Estimated by a model fitted to DFT

Compound; Theory; Remark; Interfacial work of separation [J/m²]
Pm-3m SrHg(100) on C2/c Y2MoO6(100); surrogate r2SCAN+rVV10; this method failed a lab check: work of separation; 2.16
cubic BN(100)/cubic BaTe(100) junction; surrogate r2SCAN+rVV10; -; 0.84
tetragonal Zr2Si(101)/orthorhombic YBO3(100) junction; surrogate r2SCAN+rVV10; this method failed a lab check: work of separation; 1.76
tetragonal Sr2Nb5O9(001)/tetragonal AgIn5Se8(001) junction; surrogate r2SCAN+rVV10; this method failed a lab check: work of separation; 1.06
cubic Na2Se(110)/cubic RuTe2(100) junction; surrogate r2SCAN+rVV10; -; 0.43
cubic Cu3Au(111)/hexagonal ThIr5(0001) junction; surrogate r2SCAN+rVV10; -; 4.14
cubic PbS(111)/rhombohedral TlBiS2(10-11) junction; surrogate r2SCAN+rVV10; -; 0.46
hexagonal WC(11-20)/orthorhombic SrSn(010) junction; surrogate r2SCAN+rVV10; -; 2.24
Ir(001) on IrO2(100) (rutile structure); surrogate r2SCAN+rVV10; this method has passed no lab check, and failed one on pairs that react; 3.47
orthorhombic NiGe(101)/cubic CsCl(110) junction; surrogate r2SCAN+rVV10; this method failed a lab check: work of separation; 0.38
P42/mnm MnF2(100) on Pna21 BeSiN2(010); surrogate r2SCAN+rVV10; -; 1.47
orthorhombic YCuS2(100)/cubic CsCl(110) junction; surrogate r2SCAN+rVV10; -; 0.37
cubic Co(111)/hexagonal CdS(10-10) junction; surrogate r2SCAN+rVV10; this method failed a lab check: work of separation; 1.45
cubic NdHg(111)/orthorhombic Cr3C(010) junction; surrogate r2SCAN+rVV10; -; 3.55
cubic Ir(111)/orthorhombic Ta5B6(010) junction; surrogate r2SCAN+rVV10; -; 6.54
orthorhombic Sr3Sn2O7(100)/orthorhombic In4Se3(010) junction; surrogate r2SCAN+rVV10; -; 0.45